Surrogate-model predictions

Crystal, Functional, Remark, Ideal work of separation (W_sep) [J/m2]
interface between NiAl(110) and SiC(110) (zinc blende structure), ML-predicted r²SCAN+rVV10, this method failed its lab check, 2.85